Output of a DFT surrogate for real and hypothetical materials.

According to ML-r2SCAN meta-GGA, the Ag3In/AlGaN2(000-1) interface has an areal energy density of the interface of 1.76 J/m².
According to ML-r2SCAN+rVV10 with HSE06 band edges, an O_Te center in rhombohedral InGeTe3 (R-3) (in the growth environment that most promotes this defect) (remark: further charges may be stable) has a formation energy (E_F = E_g/2) of 1.69 eV.
According to ML-r2SCAN meta-GGA, the (1 0 0) tetragonal MgCo4P2 surface (P42/mnm) has a surface energy γ of 1.84 J/m².
At the ML-r2SCAN meta-GGA level, rhombohedral Sc2PtGe (R3m) shows a shear elastic modulus of 44.9 GPa.
At the ML-r2SCAN+rVV10 level, a film of CuZn(110) on C40-type NbSi2(11−21) (remark: this method failed a lab check) shows a work of separation of 2.82 J/m².
According to ML-HSE06 hybrid DFT, Mg on Tb's site in Tb2S3 (Pnma) (remark: further charges may be stable; 4f levels left out) has a (0/1+) donor level above the valence band of 0.25 eV.
At the ML-r2SCAN meta-GGA level, the (0 1 1) triclinic La7Ta3W4O30 surface (P-1) shows a surface energy γ of 0.75 J/m².
According to ML-r2SCAN meta-GGA, an isolated Bi impurity in hexagonal hafnium metal (P63/mmc) has an enthalpy of dissolution of the solute from its elemental form of -0.21 eV.
At the ML-HSE06 hybrid DFT level, orthorhombic Co5MnSe8 (Pmma) shows a predicted electronic band gap of 0.00 eV.
At the ML-r2SCAN+rVV10 with HSE06 band edges level, monolayer SnS supported on Pt3Sn(111) (remark: this method failed a lab check) shows a Schottky barrier height for electrons of 1.07 eV.
At the ML-r2SCAN+rVV10 level, triclinic Pt3CTe (P-1) shows a predicted electronic band gap of 0.00 eV.
At the ML-r2SCAN meta-GGA level, hexagonal Sc2O2Te (P63/mmc) shows a predicted electronic band gap of 0.13 eV.
According to an ML model of the study of a defect (r2SCAN, against HSE06's band edges), a Zn_Ga center in hexagonal gallium monophosphide (P63mc) (remark: further charges may be stable) has a defect formation energy for a midgap Fermi level, minimized over the allowed atomic chemical potentials of -0.21 eV.
According to ML-r2SCAN+U+rVV10, monoclinic La3CrTi3O12 (Pm) has a predicted electronic band gap of 2.14 eV.
According to ML-HSE06 hybrid DFT, orthorhombic NaLiCeO3 (Cmcm) has a predicted electronic band gap of 4.20 eV.
At the ML-HSE06 hybrid DFT level, K2(NO3)(N3) (Pca21) shows a predicted electronic band gap of 3.67 eV.